formula  symmetry  theory  result
CsPdCu5P2  P4/mmm  ML-r²SCAN  phonon-limited resistivity at 300 K 22.2 μΩ cm
LaAgTeSe  P3̄m1, trigonal  ML-r2SCAN and r2SCAN+rVV10  static dielectric constant 14.7